Estimated by a model fitted to DFT

compound, functional, remark, work of separation [J/m²]
cubic Fe(110)/cubic CdTe(110) junction, surrogate r2SCAN+rVV10, this method failed a lab check: work of separation, 1.46